These notes report only estimates from a machine-learned model of what the named methods would give, not calculations or measurements. Some random noise has been added.

Next is a chromium–iron defect pair (Cr_Si–Feᵢ) in zinc-blende Si₀.₅Ge₀.₅ (chemically ordered alloy), where estimated HSE06 puts the Eb (neutral defects, positive if bound) at 1.9 eV.
Estimated r2SCAN puts the segregation energy per atom (most stable interface position minus a position inside the semiconductor) for substitutional As on the Ge site in the interfacial region of Hf5Si3 (Mn5Si3 type)/Ge(111) (remark: an idealized interface) at about -1.37 eV.
Based on estimated r2SCAN, the best-site segregation energy for the Pd_i defect sitting between the W film and the Si(110) surface (remark: an idealized interface) is estimated at about -1.6 eV.
For Al(001) on Ti-terminated TiB2(0001) (aluminium diboride type) with Mn at a coverage of 0.25 ML where the two meet (remark: not checked against measurements), estimated r2SCAN gives the work of separation as about 4.0 J/m².
System: a film of CuZn(110) on Sr2TiO4(001) (K2NiF4 type) with a sheet density of 5.5e14 O atoms per cm² at the interface (remark: this method failed a lab check: a work of adhesion's change between two substrates); functional: estimated r2SCAN+rVV10; work of separation (relaxed, with the impurity staying on whichever surface gives the lower energy): about 0.80 J/m².
The estimated HSE06 prediction for the binding energy (neutral defects, > 0 is attractive) of a defect pair of chlorine at the oxygen position and selenium at the oxygen position in baddeleyite (zirconium(IV) oxide) is -0.3 eV.
